Properties predicted by machine learning for materials that may not exist (not simulated directly):

Task: estimate the ML-r2SCAN meta-GGA result for trigonal Ba<sub>2</sub>Pd<sub>7</sub>In<sub>12</sub> in P3, trigonal.
Answer: Pugh's ductility index (B/G) 3.0

Task: estimate the ML-r2SCAN meta-GGA result for hexagonal BaMg<sub>5</sub> in P6/mmm, hexagonal.
Answer: Pugh's ductility index (B/G) 1.5

Task: estimate the ML-r2SCAN meta-GGA result for orthorhombic NaC<sub>3</sub>O<sub>3</sub>N<sub>7</sub> in Pca2<sub>1</sub>, orthorhombic.
Answer: Pugh's ductility index (B/G) 2.2

Task: estimate the ML-r2SCAN meta-GGA result for tetragonal WMnAl<sub>6</sub> in P4/mmm, tetragonal.
Answer: Pugh's ductility index (B/G) 1.25

Task: estimate the ML-r2SCAN meta-GGA result for hexagonal Mn<sub>2</sub>Ga<sub>5</sub>SiW in P6<sub>3</sub>/mmc, hexagonal.
Answer: Pugh's ductility index (B/G) 1.7

Q: What does ML-r2SCAN meta-GGA give for cubic AuNb<sub>7</sub> in Fm-3m, cubic?
A: The Pugh's ductility index (B/G) is 3.2.

Q: What does ML-r²SCAN+rVV10 give for CIF3 in Cmc21?
A: The Pugh's ductility index (B/G) is 2.0.

Task: estimate the ML-r2SCAN meta-GGA result for monoclinic YHfO<sub>3</sub> in C2, monoclinic.
Answer: Pugh's ductility index (B/G) 2.0

Task: estimate the ML-r²SCAN+rVV10 result for SbF5 in P63/mmc.
Answer: Pugh's ductility index (B/G) 2.0

Task: estimate the ML-r2SCAN meta-GGA result for orthorhombic Nd<sub>3</sub>Zn<sub>11</sub> in Immm, orthorhombic.
Answer: Pugh's ductility index (B/G) 2.0

Q: What does ML-r2SCAN meta-GGA give for orthorhombic YAu<sub>2</sub>Si in Cmcm, orthorhombic?
A: The Pugh's ductility index (B/G) is 2.6.

Task: estimate the ML-r2SCAN meta-GGA result for BaBiSiO4(OH) in P21/c.
Answer: Pugh's ductility index (B/G) 2.0

Task: estimate the ML-r2SCAN meta-GGA result for triclinic Mg<sub>4</sub>Ti<sub>9</sub>Cd<sub>2</sub>O<sub>24</sub> in P-1, triclinic.
Answer: Pugh's ductility index (B/G) 2.2

Q: What does ML-r2SCAN meta-GGA give for EuCaF4 in Cmcm?
A: The Pugh's ductility index (B/G) is 2.4.

Q: What does ML-r²SCAN+rVV10 give for CH4FMgNa3O7P2 in P21/m?
A: The Pugh's ductility index (B/G) is 1.9.

Q: What does ML-r2SCAN meta-GGA give for UPdAs in I41md?
A: The Pugh's ductility index (B/G) is 3.2.